Machine-learning estimates, not calculations

I4/mcm Zr2Si(101) on P63/mmc MoSe2(0001) / ML-r2SCAN+rVV10 (remark: this method failed a lab check: work of separation) / W_sep: 0.97 J m⁻²